Surrogate-model predictions

surrogate r²SCAN+rVV10 predicts that CuZn (110) on MgTiO3 (0001) (remark: this method failed a lab check: a work of adhesion's change between two substrates) has a W_sep of 0.77 J/m².

surrogate r²SCAN+rVV10 predicts that ZnIn2Te4 (100) deposited on MgSe (100) has a W_sep of 0.18 J/m².

surrogate r²SCAN+rVV10 predicts that Cmcm InI(010) on P2/c InNbO4(11-1) has a W_sep of 0.47 J/m².

surrogate r²SCAN+rVV10 gives TiSi2 (001) (Cmcm) deposited on Ag4SiO4 (111) (remark: this method failed a lab check: work of separation) a W_sep of 2.26 J/m².

surrogate r²SCAN+rVV10 gives HfTe5 (010) deposited on AlB2-type YSi2 (11-20) a W_sep of 0.45 J/m².

surrogate r²SCAN+rVV10 predicts that Cs2HgO2 (110) deposited on LiC (101) has a W_sep of 0.74 J/m².

surrogate r²SCAN+rVV10 predicts that NbRu (110) deposited on MoP (10-11) has a W_sep of 4.65 J/m².

surrogate r²SCAN+rVV10 predicts that HfSiO4 (101) deposited on BeSe (110) has a W_sep of 1.06 J/m².

surrogate r²SCAN+rVV10 gives Nb3Pt (111) deposited on PtSe2 (0001) a W_sep of 2.78 J/m².

surrogate r²SCAN+rVV10 gives P-6m2 WC(10-10) on I4/mcm CoSn2(110) a W_sep of 2.48 J/m².

surrogate r²SCAN+rVV10 predicts that Immm Na2PtO2(011) on Pmn21 Cu2CdGeS4(110) has a W_sep of 0.64 J/m².

surrogate r²SCAN+rVV10 gives Ti3AlN (100) deposited on B13C2 (01-15) a W_sep of 3.81 J/m².